Surrogate-model predictions

crystal & symmetry & case & method & remark & result \\
\hline
monoclinic hafnium dioxide & #14 & W atom occupying a Hf lattice site next to a Li interstitial defect ($\mathrm{W_{Hf}}$–$\mathrm{Li_{i}}$) & estimated HSE06 & shallow levels aren't counted & (0/2-) defect level above the top of the valence band 5.14 eV \\
monoclinic ZrO2 & P21/c & In on Zr's site next to Sc on Zr's site & ML-HSE06 & - & binding energy ($\mathrm{In_{Zr}}^{×}$ + $\mathrm{Sc_{Zr}}^{×}$ → ($\mathrm{In_{Zr}}$-$\mathrm{Sc_{Zr}}$)$^{×}$, positive means attraction) 1.02 eV \\
HfSiO4 & I41/amd & C on Hf's site next to a vacancy of O & surrogate HSE06 & shallow levels aren't counted & (-/2-) defect level above the top of the valence band 4.78 eV \\
2H-molybdenum(IV) sulfide & #194 & P atom occupying a Mo lattice site next to a Si atom occupying a Mo lattice site ($\mathrm{P_{Mo}}$–$\mathrm{Si_{Mo}}$) & ML-HSE06 & shallow levels aren't counted & (-/2-) defect level above the top of the valence band 0.76 eV \\
α-Al2O3 & R-3c & Ga on Al's site next to La on Al's site & ML-estimated HSE06 & shallow levels aren't counted & (2+/+) defect level above the top of the valence band 0.35 eV \\
bixbyite indium sesquioxide & - & Ca atom occupying an In lattice site next to a Zn atom occupying an In lattice site ($\mathrm{Ca_{In}}$–$\mathrm{Zn_{In}}$) & estimated HSE06 & - & binding energy ($\mathrm{Ca_{In}}$′ + $\mathrm{Zn_{In}}^{×}$ → ($\mathrm{Ca_{In}}$-$\mathrm{Zn_{In}}$)′, positive means attraction) 0.36 eV \\
ZnO (zinc(II) oxide) & - & Ag atom occupying a Zn lattice site next to an As atom occupying an O lattice site ($\mathrm{Ag_{Zn}}$–$\mathrm{As_{O}}$) & surrogate HSE06 & - & binding energy (Fermi level at the valence band maximum, positive means attraction) 2.61 eV \\
alpha-quartz SiO2 & P3221 & Y on Si's site next to interstitial Be & ML-HSE06 & - & binding energy (neutral pair from neutral constituents, positive means attraction) 4.16 eV \\
anatase titania & #141 & Sc atom occupying a Ti lattice site next to a K interstitial defect ($\mathrm{Sc_{Ti}}$–$\mathrm{K_{i}}$) & ML-predicted HSE06 & - & binding energy ($\mathrm{Sc_{Ti}}^{×}$ + $\mathrm{K_{i}}^{•}$ → ($\mathrm{Sc_{Ti}}$-$\mathrm{K_{i}}$)$^{•}$, positive means attraction) 0.09 eV \\
Si (elemental silicon) & - & lattice vacancy next to a Mn interstitial defect ($\mathrm{V_{Si}}$–$\mathrm{Mn_{i}}$) & surrogate HSE06 & shallow levels aren't counted & (0/-) defect level above the top of the valence band 0.89 eV \\
hexagonal boron nitride & - & Be atom occupying a B lattice site next to a Cr interstitial defect ($\mathrm{Be_{B}}$–$\mathrm{Cr_{i}}$) & ML-HSE06 & shallow levels aren't counted & (0/-) defect level above the top of the valence band 4.98 eV \\
GaN (gallium(III) nitride) & - & Te atom occupying a N lattice site next to a Na interstitial defect ($\mathrm{Te_{N}}$–$\mathrm{Na_{i}}$) & estimated HSE06 & - & binding energy ($\mathrm{Te_{N}}^{•}$ + $\mathrm{Na_{i}}^{•}$ → ($\mathrm{Te_{N}}$-$\mathrm{Na_{i}}$)$^{••}$, positive means attraction) -0.2 eV \\